These calculated values have been blurred a little, so none is exact.

Result for B on C's site next to Be on Si's site in 4H-SiC (P63mc) (remark: B_C–Be_Si can rearrange into a lower defect), approximate HSE06 level, pair binding energy (positive means attraction) for neutral pair from neutral constituents: 1.75 eV.
Here the pair binding energy (positive means attraction) for Fe_Ga⁺ + Si_Ga⁺ → (Fe_Ga–Si_Ga)²⁺ for a pair made of a Si dopant on a Ga site and a Fe dopant on a Ga site in beta-Ga2O3 is given by approximate HSE06 as about 0.1 eV.
Property: pair binding energy (positive means attraction) for Sr_Zr²⁻ + H_i⁻ → (Sr_Zr–H_i)³⁻; system: a pair made of a H interstitial defect and a Sr dopant on a Zr site in monoclinic ZrO2 (P21/c); approximate PBE0 value: -0.24 eV.
If you need the (2-/3-) level relative to the valence band maximum for a pair made of a Ga monovacancy and a Zn dopant on a Ga site in cubic GaSb, approximate HSE06 gives 0.45 eV.
For vacancy-mediated vanadium diffusion on the Au sublattice in fcc Au (Fm-3m), we find the approximate r2SCAN activation energy for diffusion to be about 1.3 eV.
For a system consisting of MgAl2Se4 on GaS, the approximate r²SCAN+rVV10 with HSE06 band edges conduction band offset ΔE_c (positive if lower in the bottom layer) is 0.6 eV.
If you need the conduction band offset ΔE_c (positive if lower in the substrate) for a Ruddlesden-Popper Ba2ZrS4(110)/cubic La2Hf2O7(110) junction, approximate r²SCAN+rVV10 with HSE06 band edges gives about -3.04 eV.
The entry for the CdCl2/MoSi2N4 vdW heterojunction records the approximate r²SCAN+rVV10 with HSE06 band edges conduction band offset ΔE_c (positive if lower in the bottom layer) as about 0.1 eV.
For the conduction band offset ΔE_c (positive if lower in the substrate) for a monoclinic SrGeO3(10-1)/TiO2(110) (P42/mnm) junction, the approximate r²SCAN+rVV10 with HSE06 band edges value is 0.0 eV.
Using approximate HSE06, we find that the migration barrier within the (0 1 0) plane for He migration by the interstitial mechanism in HfZrO4 (Pc, ordered ferroelectric, charge 0) is about 1.2 eV.
For P on Si's site next to interstitial H in 4H-SiC (P63mc), the pair binding energy (positive means attraction) for neutral pair from neutral constituents at the approximate HSE06 level of theory is about 2.26 eV.
